Approximate values from a learned model for materials that may not exist (not first-principles results):

[ML-r²SCAN+rVV10] monolayer MoSi2N4 on Tl(0001): unrelaxed work of separation = 0.33 J/m²
[ML-r²SCAN+rVV10] NiSi2(110)/1L-WSi2N4 junction: unrelaxed work of separation = 0.34 J/m²
[ML-r²SCAN+rVV10] TaN(100)/1L-ZrS2 junction: unrelaxed work of separation = 2.10 J/m²
[ML-r²SCAN+rVV10] monolayer PbI2 on NiTe2: unrelaxed work of separation = 0.20 J/m²
[ML-r²SCAN+rVV10] monolayer Sb2Te3 on Zr(0001): unrelaxed work of separation = 3.86 J/m²
[ML-r²SCAN+rVV10] Rh(110)/1L-TiS3 junction: unrelaxed work of separation = 3.07 J/m²
[ML-r²SCAN+rVV10] TiN(100)/1L-GaSe junction: unrelaxed work of separation = 0.59 J/m²
[ML-r²SCAN+rVV10] Co(10-10)/1L-PdSe2 junction: unrelaxed work of separation = 3.57 J/m²
[ML-r²SCAN+rVV10] ZrC(100)/1L-MoSSe (S side down) junction: unrelaxed work of separation = 0.64 J/m²
[ML-r²SCAN+rVV10] Ta(100)/1L-HfS2 junction: unrelaxed work of separation = 2.90 J/m²
[ML-r²SCAN+rVV10] Sc(0001)/1L-arsenene junction: unrelaxed work of separation = 4.70 J/m²
[ML-r²SCAN+rVV10] monolayer MoSSe (S side down) on Pb(100): unrelaxed work of separation = 0.42 J/m²
[ML-r²SCAN+rVV10] PdTe2/1L-WSSe (Se side down) junction: unrelaxed work of separation = 0.29 J/m²
[ML-r²SCAN+rVV10] monolayer ZrS3 on PdBi2: unrelaxed work of separation = 0.36 J/m²
[ML-r²SCAN+rVV10] Sn(100)/1L-MoSi2N4 junction: unrelaxed work of separation = 0.32 J/m²
[ML-r²SCAN+rVV10] Sn(100)/1L-ZrS2 junction: unrelaxed work of separation = 0.47 J/m²